* Nb2CS2/MoSi2N4 monolayer: ML-r2SCAN+rVV10 with HSE06 band edges (remark: this method failed a lab check) electron barrier 1.90 eV
* graphite/phosphorene monolayer: ML-r2SCAN+rVV10 with HSE06 band edges (remark: this method failed a lab check) electron barrier 0.74 eV
* NiTe2/WS2 monolayer: ML-r2SCAN+rVV10 with HSE06 band edges (remark: this method failed a lab check) electron barrier 0.84 eV
* Sn (100)/Bi2Te3 monolayer: ML-r2SCAN+rVV10 with HSE06 band edges (remark: this method failed a lab check) electron barrier -0.65 eV
* CoSi2 (110)/SnS2 monolayer: ML-r2SCAN+rVV10 with HSE06 band edges (remark: this method failed a lab check) electron barrier 0.58 eV
* RhTe2/BiOCl monolayer: ML-r2SCAN+rVV10 with HSE06 band edges (remark: this method failed a lab check) electron barrier 0.44 eV
* monolayer α-In2Se3 (octahedral In down) on ZrSiS: ML-r2SCAN+rVV10 with HSE06 band edges (remark: this method failed a lab check) electron barrier -0.18 eV
* monolayer MoSSe (Se side down) on IrTe2: ML-r2SCAN+rVV10 with HSE06 band edges (remark: this method failed a lab check) electron barrier 1.16 eV